Estimated by a model fitted to DFT

monoclinic HfO2 in P21/c, Ba on Hf's site next to Se on O's site
functional: ML-estimated HSE06
remark: shallow levels aren't counted
(0/2+) thermodynamic transition level above the valence band edge: 2.06 eV

4H-SiC in P63mc, vacancy of C next to interstitial F
functional: estimated HSE06
association energy (E_F at the VBM, isolated defects minus complex): 1.88 eV